Estimates from a network trained on simulations for real and hypothetical materials (not first-principles results).

Task: estimate the ML-r2SCAN result for TlMgB₅O₁₀(101̄) surface in P2₁/c.
Answer: surface energy 0.97 J/m2

Task: estimate the ML-r2SCAN+rVV10 result for the NbSe₂/monolayer Sb₂Te₃ junction.
Answer: unrelaxed work of separation 0.31 J/m²

Q: What does ML-r2SCAN+rVV10 give for ZnO-In₂O₃-Al₂O₃ glass (molar ratio 59.2:22.5:18.3) (remark: a learned potential made the glass)?
A: The Young's modulus is 105 GPa.

Q: What does ML-r2SCAN+rVV10 give for Ga₉Sb₁₃ in Amm2?
A: The bulk modulus is 45.9 GPa.

Q: What does ML-r2SCAN give for LiAt·H₂O in Pmma?
A: The hole mass is 0.82 m_e.

Task: estimate the ML-r2SCAN+rVV10 result for K2ZnSeS in P21/m.
Answer: hole mass 1.05 m_e

Q: What does ML-HSE06 give for Ca₆Co(CN₂)₂N₃(010) surface in P2₁2₁2 (from the bulk band edges)?
A: The ionization potential is 3.32 eV.

Task: estimate the ML-r2SCAN result for Co₂Al₄O₉ in C2/m.
Answer: mean lattice thermal conductivity with one isotope of each element at 300 K by the Boltzmann equation in r2SCAN 44 W/(m K)